Estimates, from a fitted model

For each compound: ML-estimated polycrystalline shear modulus [GPa]; ML-estimated thermal conductivity [W/(m K)]; ML-estimated volume modulus [GPa]; ML-estimated enthalpy of formation [eV/atom]; ML-estimated volume per atom [Å³]
GeRh2Pd: 64 20 213 -0.44 14.00
SrNd2Fe2O7: 74 3.7 156 -2.89 12.74
Zr3AlO: 76 17 138 -1.43 17.17
MnO3F: 12.9 2.4 17.6 -1.21 12.82
EuPd5: 51 33 133 -0.40 17.68
Ba2Fe(SO3)3: 22.6 1.7 46.0 -2.12 15.09
TbLuF6: 46.9 2.6 92 -4.35 12.82
TiCr2C: 120 21 208 -0.38 11.07
MgIn2: 11.5 69 42.9 -0.13 23.8
Y2Si2S7: 24.4 1.9 51 -1.55 22.6
Mn0.976Fe0.011Ca0.003Zn0.001CO3: 47.2 4.5 111 -1.84 10.29
O3Ge2: 28.9 9 37.2 -1.78 13.93
TaNb2: 46.0 41 181 -0.04 18.10
Gd4P6Si8O13: 45.5 3.2 76 -2.47 15.50
Eu4Mn2S3O7: 44.6 3.3 110 -2.65 15.25
Mn2MgSi2: 66 7.6 101 -0.28 14.44